IrTe2/monolayer WSe2 was studied in ML-r2SCAN+rVV10, where its unrelaxed work of separation equals 0.32 J/m².
Within ML-r2SCAN+rVV10, orthorhombic NaAlZr2N4 (Cmcm) is found to have a bulk modulus of 165 GPa.